Machine-learning estimates, not calculations

When Cd on La's site next to Sr on La's site in rhombohedral LaAlO3 (space group R-3c) is calculated with surrogate HSE06, the complex binding energy ((Cd(La)-Sr(La))•• from Cd(La)• + Sr(La)•, positive if bound) is 0.41 eV.
We ran ML-HSE06 on Al on Si's site next to Ti on C's site in 3C-SiC (space group F-43m) and found that its complex binding energy ((Al(Si)-Ti(C))• from Al(Si)′ + Ti(C)••, positive if bound) is 1.53 eV.
When the complex formed by Na substituting for Hf and the Cr interstitial in monoclinic HfO2 is calculated with ML-predicted HSE06 (remark: shallow levels aren't counted), the E_CBM - E(-2/-1) is 2 eV.
We ran ML-estimated HSE06 on F on O's site next to interstitial C in α-Al2O3 (space group R-3c) (remark: shallow levels aren't counted) and found that its E(-1/0) - E_VBM is 4.84 eV.
When the complex formed by Mg at a substitutional site and the vanadium interstitial in Si is calculated with estimated HSE06 (remark: shallow levels aren't counted), the E(-1/0) - E_VBM is 1.12 eV.
We ran ML-estimated HSE06 on the complex formed by O substituting for N and Sr substituting for Al in AlN and found that its complex binding energy (neutral defects, positive if bound) is 5.71 eV.
We ran ML-HSE06 on the complex formed by As substituting for Hf and the O self-interstitial in monoclinic ordered Hf0.5Zr0.5O2 (space group Pc) (chemically ordered alloy) and found that its complex binding energy (Fermi level at the host's own trapped hole's level, positive if bound) is -0.37 eV.
We ran ML-predicted HSE06 on the complex formed by the Li interstitial and the Ni interstitial in beta-Ga2O3 (space group C2/m) (remark: shallow levels aren't counted) and found that its E_CBM - E(+2/+3) is 2.03 eV.
We ran surrogate HSE06 on the complex formed by Fe substituting for Ga and La substituting for Ga in GaN (remark: shallow levels aren't counted) and found that its E_CBM - E(-1/0) is 0.5 eV.
When N on C's site next to interstitial K in C (space group Fd-3m) is calculated with ML-estimated HSE06, the complex binding energy ((N(C)-K(i))•• from N(C)• + K(i)•, positive if bound) is -1.07 eV.
When interstitial Ti (Ti(i)) diffusion in monoclinic ZrO2 (q=0) is calculated with ML-estimated r2SCAN, the migration barrier is 2.38 eV.
We ran estimated HSE06 on interstitial Te (Te(i)) diffusion in α-quartz SiO2 (q=0) and found that its migration barrier is 0.56 eV.
When the complex formed by Ca substituting for In and N substituting for O in bixbyite In2O3 is calculated with ML-predicted HSE06, the complex binding energy ((Ca(In)-N(O))•• from Ca(In)′ + N(O)•••, positive if bound) is 1.87 eV.
When the complex formed by W substituting for In and W substituting for In in monoclinic InGaZnO4 (space group P2/m) (chemically ordered alloy) is calculated with ML-predicted HSE06 (remark: shallow levels aren't counted), the E(+4/+6) - E_VBM is 1.48 eV.
We ran estimated r2SCAN on Ru migration by the interstitial mechanism in BN (space group P63/mmc) (hexagonal, charge +2) and found that its migration barrier is 0.64 eV.
We ran surrogate HSE06 on Ga on S's site next to Nb on Mo's site in 2H-MoS2 (space group P63/mmc) and found that its complex binding energy ((Ga(S)-Nb(Mo))′ from Ga(S)× + Nb(Mo)′, positive if bound) is -0.03 eV.